Estimates for ideal, clean interfaces

AlB2-type YSi₂(10-10)/NaYS₂(10-14) by ML-estimated r2SCAN+rVV10 (remark: this method failed a lab check: work of separation) -> separation work 0.68 J/m^2
P63/mmc Co(0001) on Im-3m Fe(100) by ML-estimated r2SCAN+rVV10 -> separation work 4.65 J/m^2
Sr-terminated SrZrO₃(010)/Na(110) interface by ML-estimated r2SCAN+rVV10 (remark: this method failed a lab check: a work of adhesion's change between two substrates) -> ideal work of separation (W_sep) 0.51 J/m^2
Bi(01-15)/LaH₂(110) by ML-estimated r2SCAN+rVV10 -> separation work 1.2 J/m^2
TiN(100)/Pm(0001) by ML-estimated r2SCAN+rVV10 -> separation work 1.78 J/m^2
Ta₂Te₃(20-1)/Ta₂C(0001) by ML-estimated r2SCAN+rVV10 -> separation work 1.7 J/m^2
Ti(0001) on B-ended AlB2(0001) (aluminium diboride structure) by ML-estimated r2SCAN+rVV10 (remark: this method has passed no lab check, and failed one on pairs that react) -> ideal work of separation (W_sep) 6.42 J/m^2
LaAsTe(101)/PbSe(100) by ML-estimated r2SCAN+rVV10 -> separation work 0.62 J/m^2
Al(110)/Bi₂O₂S(021) by ML-estimated r2SCAN+rVV10 (remark: this method failed a lab check: work of separation) -> separation work 1.34 J/m^2
Li₂S(110)/BiScO₃(010) by ML-estimated r2SCAN+rVV10 -> separation work 1.1 J/m^2
Ta₂B(101)/perovskite CaSnO₃(100) by ML-estimated r2SCAN+rVV10 (remark: this method failed a lab check: work of separation) -> separation work 3.91 J/m^2
Cu(110)/ZrH₂(112) by ML-estimated r2SCAN+rVV10 -> separation work 2.47 J/m^2